monolayer α-In2Se3 (octahedral In down) on 1T-TaS2 / ML-r²SCAN+rVV10 with HSE06 band edges (remark: this method failed a lab check) / electron barrier height: 0.0 eV
amorphous Ge₀.₁₄Sb₀.₂₃Te₀.₁₂Se₀.₅₁ / ML-r²SCAN with HSE06's shift (remark: a learned potential made the glass; this method failed a lab check) / estimated Tauc gap energy ET: 1.3 eV
Na4Cu2O3 [Cmcm] / ML-r²SCAN+U / mh: 6 m_0
Cr3InPd12 [P4/mmm] / ML-r²SCAN / estimated band gap: 0.0 eV
AcPb₃I₆Cl₃ [P-1, No. 2] / ML-r²SCAN+rVV10 (remark: without LO-TO splitting) / highest optical phonon frequency at Γ: 191 1/cm
amorphous Sn₀.₈₁Zn₀.₁₂Sr₀.₀₇O₁.₈₁ / ML-r²SCAN with HSE06's shift (remark: a learned potential made the glass; this method failed a lab check) / estimated Tauc gap energy ET: 2.3 eV
ZrMoSi [Pnma, No. 62], (210)-oriented surface / an ML model of the study of adsorption in HSE06 (starting from r²SCAN's structures) / HSE06 adsorption energy of CO: -2.3 eV
Al₅Pt₄Y₄ [I4/m, No. 87] / ML-r²SCAN / shear modulus μ: 35 GPa